Surrogate-model predictions

One Zn atom in place of a host Ga atom with the Cd-on-Ga substitution as its nearest neighbour in wurtzite GaN (space group P63mc) was studied in ML-HSE06, where its binding energy of the -2 complex equals -0.49 eV.
Substitutional N on the O sublattice next to Re substituting for Si in α-quartz SiO2 (space group P3221) was studied in ML-HSE06, where its neutral-state association energy equals 3.04 eV.
Within surrogate HSE06, substitutional C on the Si site adjacent to interstitial Cu in 4H-SiC is found to have a binding energy of the complex formed via C_Si(0) + Cu_i(0) → C_Si–Cu_i(0) of 1.55 eV.
Within ML-estimated HSE06, Pt substituting for C directly beside Cu at an interstitial site in diamond is found to have a pair binding energy at total charge -2 of 2.58 eV.
Within ML-HSE06, substitutional F on the As sublattice next to a V_Ga vacancy in In0.5Ga0.5As, with In and Ga in alternate (001) planes (the real alloy is mostly random) is found to have a neutral binding energy of 3.09 eV.
La on Ga's site next to interstitial Ni in zinc-blende GaAs was studied in surrogate HSE06, where its binding energy (positive if they attract) (between neutral defects) equals 0.19 eV.
The nearest-neighbour configuration of the In-on-Zr substitution and one Se atom in place of a host O atom in monoclinic ZrO2 was studied in ML-predicted HSE06, where its binding energy of the complex formed via In_Zr(-1) + Se_O(0) → In_Zr–Se_O(-1) equals 0.5 eV.
Within estimated HSE06, the C_i-H_i pair in rock-salt MgO is found to have a complex binding energy, C_i(+4) + H_i(+1) → C_i–H_i(+5) of -1.27 eV.